Estimated by a model fitted to DFT

Formula	Method	Remark	W_sep [J m-2]
Pm-3n Nb3Au(110) on R-3m RbLuSe2(0001)	estimated r2SCAN+rVV10	this method failed a lab check: work of separation	0.5
Y5Ge3 (10-10) (P63/mcm)/HoRh (111) (Pm-3m)	estimated r2SCAN+rVV10	-	3.1
ThRh3 (111) (Pm-3m)/YCu5 (0001) (P6/mmm)	estimated r2SCAN+rVV10	-	3.8
ZrSi2 (001) (Cmcm)/Y2BiO2 (101) (I4/mmm)	estimated r2SCAN+rVV10	-	1.3
P63/mmc Ti(10-11) on Pnma CoB(001)	estimated r2SCAN+rVV10	-	6.2
P4/mmm BaNb7O9(001) on Fm-3m LiBr(100)	estimated r2SCAN+rVV10	this method failed a lab check: work of separation	0.6
HoTl (111) (Pm-3m)/K2Se (111) (Fm-3m)	estimated r2SCAN+rVV10	this method failed a lab check: work of separation	0.9
Pbcn W2C(101) on Pnma BaH2(001)	estimated r2SCAN+rVV10	this method failed a lab check: work of separation	2.2